Rough figures, taken from calculations and perturbed at random.

The predicted electron barrier for perovskite LaLuO3(111) contacted by monoclinic TaAs2(100) (remark: this method failed a lab check: a barrier's change between two metals on one substrate), using approximate r2SCAN+rVV10 with HSE06 band edges, is 2.9 eV.
The approximate r2SCAN+rVV10 with HSE06 band edges result for the electron barrier of P63/mmc VP(10-10) on Fm-3m Li3Sb(110) (remark: this method failed a lab check: a barrier's change between two metals on one substrate) is 0.10 eV.
For YIr deposited on c-BN(001) (remark: this method failed its lab check), the electron barrier at the approximate r2SCAN with HSE06 band edges level of theory is 3.63 eV.
In the case of PdGa deposited on c-BN(001) (remark: this method failed its lab check), the electron barrier from approximate r2SCAN with HSE06 band edges is about 3.55 eV.
The entry for orthorhombic BaCu2Se2(001) contacted by tetragonal YSi2(101) (remark: this method failed a lab check: a barrier's change between two metals on one substrate) records the approximate r2SCAN+rVV10 with HSE06 band edges electron barrier as about 1.2 eV.
The approximate r2SCAN+rVV10 with HSE06 band edges result for the electron barrier of Fm-3m HfN(100) on P63/mmc MoSe2(0001) (remark: this method failed a lab check: a barrier's change between two metals on one substrate) is about 0.59 eV.
Using approximate r2SCAN+rVV10 with HSE06 band edges, we find that the electron barrier for monolayer WS2 on Rh(111) (remark: this method failed a lab check: a barrier's change between two contacts, against spectra) is about 1.15 eV.
The electron barrier that approximate r2SCAN+rVV10 with HSE06 band edges assigns to tetragonal Cu2ZnGeS4(001) contacted by hexagonal Nb2AlC(0001) (remark: this method failed a lab check: a barrier's change between two metals on one substrate) is 0.91 eV.
Using approximate r2SCAN+rVV10 with HSE06 band edges, we find that the electron barrier for hexagonal AlN(11-20) contacted by monoclinic MoO2(10-1) (remark: this method failed a lab check: a barrier's change between two metals on one substrate) is about 3.3 eV.
Next is NiAl deposited on GaAs(001) (remark: this method failed a lab check: a barrier's change between two contacts on one III–V crystal; this method failed a lab check: a barrier's change between two nitrides or other such compounds on Si or Ge), where approximate r2SCAN with HSE06 band edges puts the electron barrier at about 0.42 eV.
The approximate r2SCAN+rVV10 with HSE06 band edges functional places the electron barrier for tetragonal MgF2(100) contacted by bcc Li(100) (remark: this method failed a lab check: a barrier's change between two metals on one substrate) at about 1.6 eV.
In the approximate r2SCAN+rVV10 with HSE06 band edges description of trigonal Si3N4(10-10) contacted by tetragonal Zr5Te4(110) (remark: this method failed a lab check: a barrier's change between two metals on one substrate), the electron barrier is about 2.80 eV.
Within approximate r2SCAN with hybrid band edges, the electron barrier for amorphous P0.7Y0.3O1.6N0.4 on GaN (remark: a learned potential made the glass; this method failed a lab check: barrier for electrons) comes to 3.2 eV.
At the approximate r2SCAN+rVV10 with HSE06 band edges level, the electron barrier for TiAl(101) on Li2O(111) (antifluorite structure) is about 4.67 eV.
Method: approximate r2SCAN+rVV10 with HSE06 band edges; property: electron barrier; structure: cubic RuS2(100) contacted by tetragonal MnPd(001) (remark: this method failed a lab check: a barrier's change between two metals on one substrate); value: 0.1 eV.
Applied to a film of a-AlTaO4 on Ge7Sn (remark: a learned potential made the glass; this method failed its lab check), approximate r2SCAN with hybrid band edges gives the electron barrier as 2.04 eV.
